tetragonal YSi2 (001)/cubic InP (110), coincidence cell 2 by ML-r2SCAN+rVV10 (remark: this method failed a lab check) → work per unit area to separate the interface into two free surfaces 1.0 J m-2
Pm-3m FeNi3(100) on R-3m KPrTe2(0001) by ML-r2SCAN+rVV10 (remark: this method failed a lab check) → work per unit area to separate the interface into two free surfaces 0.5 J m-2
zinc-blende ZnTe (110)/triclinic Ca2V2O7 (001) by ML-r2SCAN+rVV10 (remark: this method failed a lab check) → work per unit area to separate the interface into two free surfaces 0.4 J m-2
cubic LiCl (100)/cubic CdSe (100) by ML-r2SCAN+rVV10 (remark: this method failed a lab check) → work per unit area to separate the interface into two free surfaces 0.3 J m-2
tetragonal Ta2Ni (211)/orthorhombic KNbO3 (100), coincidence cell 2 by ML-r2SCAN+rVV10 (remark: this method failed a lab check) → work per unit area to separate the interface into two free surfaces 1.4 J m-2
hexagonal Pt2B (10-10)/fcc Al (111) by ML-r2SCAN+rVV10 (remark: this method failed a lab check) → work per unit area to separate the interface into two free surfaces 3.5 J m-2
trigonal BaMg2As2 (0001)/trigonal SrMg2Bi2 (0001) by ML-r2SCAN+rVV10 (remark: this method failed a lab check) → work per unit area to separate the interface into two free surfaces 1.0 J m-2
R-3m NaHF2(01-12) on Pnnm FeAs2(101), fit 2 by ML-r2SCAN+rVV10 (remark: this method failed a lab check) → work per unit area to separate the interface into two free surfaces 0.3 J m-2
tetragonal Ba2PbO4 (001)/CaFe2O4-type SrIn2O4 (100) by ML-r2SCAN+rVV10 (remark: this method failed a lab check) → work per unit area to separate the interface into two free surfaces 1.7 J m-2
R-3m PtTe(0001) on R-3m Bi2Se3(0001) by ML-r2SCAN+rVV10 (remark: this method failed a lab check) → work per unit area to separate the interface into two free surfaces 0.3 J m-2
cubic YNiBi (110)/orthorhombic CaSO4 (100) by ML-r2SCAN+rVV10 (remark: this method failed a lab check) → work per unit area to separate the interface into two free surfaces 0.6 J m-2
cubic Li2Te (111)/α-Cr2O3 (0001) by ML-r2SCAN+rVV10 (remark: this method failed a lab check) → work per unit area to separate the interface into two free surfaces 1.3 J m-2
TiSi2 (111) [Fddd]/orthorhombic PdS2 (001), coincidence cell 2 by ML-r2SCAN+rVV10 (remark: this method failed a lab check) → work per unit area to separate the interface into two free surfaces 0.7 J m-2
tetragonal YSi2 (001)/orthorhombic Y3Ge5 (011), coincidence cell 3 by ML-r2SCAN+rVV10 (remark: this method failed a lab check) → work per unit area to separate the interface into two free surfaces 1.7 J m-2
bcc Li (110)/GeRu2N4 (110) [Pn-3m] by ML-r2SCAN+rVV10 (remark: this method failed a lab check) → work per unit area to separate the interface into two free surfaces 2.9 J m-2
fcc Cu (111)/monoclinic Bi2In4S9 (001), coincidence cell 2 by ML-r2SCAN+rVV10 (remark: this method failed a lab check) → work per unit area to separate the interface into two free surfaces 1.3 J m-2
cubic SrMg (100)/tetragonal ZrAl3 (001) by ML-r2SCAN+rVV10 (remark: this method failed a lab check) → work per unit area to separate the interface into two free surfaces 2.0 J m-2
body-centered tetragonal In (101)/orthorhombic Ca3SiO (001) by ML-r2SCAN+rVV10 (remark: this method failed a lab check) → work per unit area to separate the interface into two free surfaces 1.2 J m-2
R3m MoS2(0001) on P21/c Pt5Se4(001), fit 2 by ML-r2SCAN+rVV10 (remark: this method failed a lab check) → work per unit area to separate the interface into two free surfaces 0.4 J m-2
P63/mmc Er(10-11) on Cmcm TlI(010) by ML-r2SCAN+rVV10 (remark: this method failed a lab check) → work per unit area to separate the interface into two free surfaces 1.4 J m-2
monoclinic Ta2Te3 (20-1)/orthorhombic VB (001) by ML-r2SCAN+rVV10 (remark: this method failed a lab check) → work per unit area to separate the interface into two free surfaces 1.2 J m-2
tetragonal MoO2 (100)/rhombohedral IrF3 (01-12) by ML-r2SCAN+rVV10 (remark: this method failed a lab check) → work per unit area to separate the interface into two free surfaces 2.1 J m-2
R-3 MgPdF6(0001) on Pnna BiNbO4(010) by ML-r2SCAN+rVV10 (remark: this method failed a lab check) → work per unit area to separate the interface into two free surfaces 0.6 J m-2
orthorhombic BaCO3 (001)/monoclinic ZnSiO3 (110) by ML-r2SCAN+rVV10 (remark: this method failed a lab check) → work per unit area to separate the interface into two free surfaces 0.7 J m-2
tetragonal BiOF (001)/γ-Bi2MoO6 (120) by ML-r2SCAN+rVV10 (remark: this method failed a lab check) → work per unit area to separate the interface into two free surfaces 0.6 J m-2
F-43m CdSe(110) on P4/nmm PbBrF(001) by ML-r2SCAN+rVV10 (remark: this method failed a lab check) → work per unit area to separate the interface into two free surfaces 0.3 J m-2
cubic YSe (100)/hexagonal Ru (10-10) by ML-r2SCAN+rVV10 (remark: this method failed a lab check) → work per unit area to separate the interface into two free surfaces 2.8 J m-2
P63/mmc Hf3Al3C5(0001) on F-43m ZnTe(110) by ML-r2SCAN+rVV10 (remark: this method failed a lab check) → work per unit area to separate the interface into two free surfaces 1.3 J m-2
cubic LaN (100)/rhombohedral KTbS2 (10-14) by ML-r2SCAN+rVV10 (remark: this method failed a lab check) → work per unit area to separate the interface into two free surfaces 0.9 J m-2
trigonal ZrTe2 (0001)/cubic Ge (110) by ML-r2SCAN+rVV10 (remark: this method failed a lab check) → work per unit area to separate the interface into two free surfaces 0.4 J m-2
Fm-3m KF(100) on P21/m ZrSe3(001), fit 2 by ML-r2SCAN+rVV10 (remark: this method failed a lab check) → work per unit area to separate the interface into two free surfaces 0.2 J m-2
Fm-3m SrF2(110) on C2/c Y2SiO5(20-1), fit 2 by ML-r2SCAN+rVV10 (remark: this method failed a lab check) → work per unit area to separate the interface into two free surfaces 1.0 J m-2